compound & space group & system & method & remark & result \\
\hline
cubic CuLi$_{12}$Rh$_{24}$Sb$_{3}$Te$_{9}$Y & Fm$\bar{3}$m, No. 225 & neutral antimony vacancy, Sb-rich & ML-r²SCAN & - & defect formation energy 3.50 eV \\
monoclinic N$_{6}$Na$_{3}$TiU$_{2}$ & C2/m, No. 12 & - & ML-r²SCAN & - & resistivity at 300 K 114 μΩ cm \\
monoclinic AuCu$_{3}$Mn$_{3}$Sc$_{8}$Tc & P2/m, No. 10 & (3 0 1) facet & ML-r²SCAN & - & work function 3.53 eV \\
AuAl$_{2}$(111) contact to 1L PdS$_{2}$ & - & - & ML-r²SCAN+rVV10 & - & unrelaxed work of separation 1.42 J/m² \\
cubic LaS(100) on hexagonal PtSb(10$\bar{1}$0) & - & - & ML-r²SCAN+rVV10 & this method failed a lab check & work of separation 1.46 J/m² \\
tetragonal Ga$_{3}$Rh$_{4}$ & P4/nmm, No. 129 & - & ML-r²SCAN, quasi-harmonic to first order & - & mean linear thermal expansion at 300 K by r2SCAN 10.1 10⁻⁶/K \\
cubic Se$_{2}$Si & I$\bar{4}$3m, No. 217 & (1 0 0) facet & ML-r²SCAN+rVV10 & - & ionization potential 6.02 eV \\
bilayer MgAl$_{2}$Se$_{4}$ & - & - & ML-r²SCAN+rVV10 & this method failed a lab check & work of separation 0.234 J/m² \\